Values estimated by a neural network (not first-principles results):

[ML-HSE06] KNa3Al4Si4O16 (P21), (010) slab, from the bulk band edges: ionization energy = 7.88 eV
[ML-r2SCAN] Sc2MnRh4W (Pbcn), (010) slab: E_vac − EF = 4.05 eV
[ML-r2SCAN] NbPt6Al (P4/mmm): free-carrier plasma frequency = 2.15 eV
[ML-HSE06] Cr2FeAgSe4O4 (P3m1): predicted band-gap energy = 0.00 eV